triplite-type Cd2(PO4)F; ML-HSE06; ε_inf 2.89
BeGeO3 [R-3c]; ML-r²SCAN; clamped-ion permittivity ε∞ computed with the r2SCAN functional 3.81
CaFe2O(BO3)2 [R32]; ML-HSE06; ε_inf 2.82
BaNi2(VO4)2 [R-3]; ML-PBEsol+U; ε_inf 4.57
Rb2(OH)F [P21/m]; ML-r²SCAN; ε_inf 2.17
Ba2WF8 [C2/m]; ML-HSE06; ε_inf 2.27
Na4Zr2Ge3O12 [Pmma]; ML-HSE06; ε_inf 2.92
Ba2LuZrHO5 [Pmma]; ML-r2SCAN and HSE06; ε_inf 4.07